Compound  Symmetry  Functional  Result
MgHg<sub>2</sub>Te<sub>3</sub>  Cmc2<sub>1</sub>  ML-HSE06 hybrid DFT  high-frequency relative permittivity 8.0
Cs<sub>2</sub>PdIrO<sub>6</sub>  P-6  ML-r2SCAN+U and HSE06  high-frequency relative permittivity 4.78
Fe4B6O13  I-43m  ML-r2SCAN+U and HSE06  high-frequency relative permittivity 3.18
InAl<sub>13</sub>N<sub>14</sub>  P3  ML-r2SCAN meta-GGA  high-frequency relative permittivity 4.36
Ca<sub>2</sub>NbO<sub>3</sub>N  Cmc2<sub>1</sub>  ML-HSE06 hybrid DFT  high-frequency relative permittivity 4.12
SrSiN2  I-42d  ML-HSE06 hybrid DFT  high-frequency relative permittivity 4.52
Ba<sub>2</sub>PN<sub>3</sub>  Cmce  ML-HSE06 hybrid DFT  high-frequency relative permittivity 5.00
RbLaMgBr6  P312  ML-r2SCAN meta-GGA  ε<sub>∞</sub> (r2SCAN) 2.83
Ni<sub>3</sub>NaF<sub>6</sub>  P2<sub>1</sub>/c  ML-r2SCAN and HSE06  high-frequency relative permittivity 2.33
Ca<sub>2</sub>Sn<sub>3</sub>O<sub>8</sub>  C2/m  ML-r2SCAN meta-GGA  high-frequency relative permittivity 3.43
C<sub>20</sub>H<sub>18</sub>O<sub>8</sub>  P-1  ML-r2SCAN and r2SCAN+rVV10  high-frequency relative permittivity 3.02
Mg<sub>3</sub>PbS<sub>4</sub>  I4/mmm  ML-r2SCAN meta-GGA  ε<sub>∞</sub> (r2SCAN) 7.37